# Output of a DFT surrogate (not first-principles results)

- Ge₄La₂Pt₃Sn (P4̄m2): ML-DFT (r2SCAN) mean interband ε2 from 800 to 2500 nm 32
- In₂AsP(110)/VNi₂Ga interface: ML-r²SCAN with HSE06 band edges (remark: this method failed a lab check) hole barrier 0.9 eV
- Bi₈La₁₀O₂₇ (P1): ML-r²SCAN shifted to the HSE06 gap refractive index at 589 nm 2.3
- BLi₅N₄ (Pmmm): ML-DFT (r2SCAN) transverse sound speed 5.0 km/s
- C20H20N6O8Mg (P-1): ML-hybrid DFT (HSE06) estimated least direct gap 3.7 eV
- Pd₄Pt₃Rh (Pmm2): ML-DFT (r2SCAN) colour CIELAB (L*) 89
- Cu₄Hg₂In₃ (Cmce): ML-r²SCAN+rVV10 resistivity times mean free path along worst axis 16 ×10⁻¹⁶ Ω m²
- Ra3WO6 (P21/c): ML-DFT (r2SCAN) electron polaron mass 1.5 m_e
- Al₄Pt (P4/nmm): ML-DFT (r2SCAN) volume 17 Å³/atom
- GeLa₅Nb₃Rh₄Ru₃Sb₃ (P3m1): ML-DFT (r2SCAN) elastic constant (C13) 86 GPa
- Co₆Ge₆Y (P6/mmm): ML-DFT (r2SCAN) permittivity at 633 nm (ε1) 6
- Al₃CoHf₃Pd₂ (P6̄2m): ML-DFT (r2SCAN) Debye temperature 317 K